# Neural-network predictions for possibly hypothetical materials (not calculations)

Q: What does ML-r2SCAN meta-GGA give for BaYZn2 in P4/mmm?
A: The plasma frequency is 4.0 eV.

Q: What does ML-r2SCAN meta-GGA give for the (0 0 1) Cu₂O₄Sr surface in I4₁/a (from the bulk band edges)?
A: The ionization energy is 5.4 eV.

Q: What does ML-r2SCAN meta-GGA give for the (3 3 1) CuFeSb₂ surface in Fm3̄m?
A: The work function is 4.5 eV.

Q: What does ML-r2SCAN meta-GGA give for Ba₂LaO₆Re in I4/m?
A: The bulk modulus is 134 GPa.

Q: What does ML-r2SCAN meta-GGA give for the (0 2 1) Am₂BaRh₃Si₂ surface in C2?
A: The work function is 2.6 eV.

Q: What does ML-r2SCAN meta-GGA give for CeMn3Cr4O12 in Im-3?
A: The mean linear thermal expansion at 300 K is 7 ppm/K.

Task: estimate the ML-r2SCAN+U result for Ni₄O₁₉W₄ in P1.
Answer: bulk modulus 55 GPa

Q: What does ML-r2SCAN+rVV10 with HSE06 band edges give for monoclinic HfTe₃(101̄)/monoclinic SrGa₄O₇(100) (remark: this method failed a lab check)?
A: The electron barrier is 1.4 eV.